Throughout this document, values are a machine-learned model's estimates of what the named functional would produce, not calculations or measurements. Some random noise has been added.

Going by estimated HSE06, the interstitial trapping energy (energy before capture minus energy after, neutral charge states throughout) for a cluster of two Sn substituted next to a vacancy in germanium with a single B interstitial attached should be about 5.0 eV.
System: amorphous Dy0.6Hf0.4O1.7 on SiGe3(001) with an extra C atom between lattice sites at the interface (remark: an idealized interface; a learned potential made the glass); functional: estimated r2SCAN; minimum segregation energy (interface minus semiconductor interior, at the most favourable site): -1.6 eV.
What does estimated r2SCAN give for the work of separation (relaxed, with the impurity staying on whichever surface gives the lower energy) of Bi(0001) deposited over 7.4 atoms/nm² of F on WO3(001) (monoclinic tungsten trioxide structure) (remark: not checked against measurements)? about 0.3 J/m2.
The estimated r2SCAN data give the segregation energy (best interface site versus semiconductor bulk, negative values favour pile-up) for Al substituting for Si at the boundary between Si(111) and a film of Ir2Si (remark: an idealized interface) as -1.7 eV.
For a system consisting of a single C interstitial at the interface that Si(110) forms with Ga (α-gallium) (remark: an idealized interface), the estimated r2SCAN energy of segregation (dopant at the optimal interface site minus dopant in the semiconductor) is -2.3 eV.
System: a complex of the C_O substitutional defect and one Sn atom in place of a host N atom at nearest-neighbour separation in Si2N2O (remark: all defects neutral); functional: estimated HSE06; pair binding energy: about 2.2 eV.
Method: estimated r2SCAN; property: best-site segregation energy (interface minus semiconductor interior); structure: the W (bcc)/Si(110) interface with the In_Si substitutional defect (remark: an idealized interface); value: -1.0 eV.
What does estimated HSE06 give for the binding energy (drop in energy from two distant neutral defects to one neutral pair) of P occupying one Zn site in the first coordination shell of the O interstitial in ZnSe (F-43m)? 3.44 eV.
Next is the Pd2Si (Fe2P type)/Ge(111) heterointerface hosting substitutional As (remark: an idealized interface), where estimated r2SCAN puts the interfacial segregation energy at -0.98 eV.
The estimated HSE06 number for the neutral binding energy (referenced to the two isolated neutral defects, positive if pairing is favoured) of a vacant N site and Sn at a site normally held by Al in adjacent positions in the wurtzite AlN lattice is 1.93 eV.
In this work, the interfacial work of separation (both surfaces relaxed, impurity retained by the one that binds it more strongly) for Cu(001) on ζ-Fe2N-type V2C(111) with Cl at an areal density of 11.2 nm^-2 trapped beneath the film (remark: not checked against measurements) at the estimated r2SCAN level is 0.5 J/m².
The value we adopt for the estimated r2SCAN+rVV10 relaxed interfacial work of separation of TiAl(101) on CaF2(111) (fluorite structure) with a sheet density of 3.0e14 H atoms per cm² between them (remark: this method failed a lab check: a work of adhesion's change between two substrates) is about 0.5 J/m2.
Estimated r2SCAN work of adhesion (energy per area to part the interface into relaxed surfaces, leaving the impurity where the energy is lower) for an interface holding Mg at an areal density of 8.2 nm^-2 between In(101) and B-ended CuAl2-type Mo2B(001) (remark: not checked against measurements): 1.43 J/m2.
Note on the B interstitial trapped by a vacancy decorated with three B on adjacent substitutional sites in Si: interstitial binding energy (relative to the existing neutral cluster and a distant neutral interstitial, positive if bound) with estimated HSE06 is 4.9 eV.
We report the estimated HSE06 binding energy (energy released when two neutral defects form a neutral pair) for a substitutional Zn atom paired with Zr on a host lattice site at nearest-neighbour distance in Ge (Fd-3m) as 0.47 eV.
What does estimated r2SCAN give for the relaxed work of separation (impurity left on the energetically preferred surface) of a film of In(101) on TiSi(210) (FeB structure) with 4.1 atoms/nm² of Cr at the interface (remark: not checked against measurements)? 1.9 J/m².
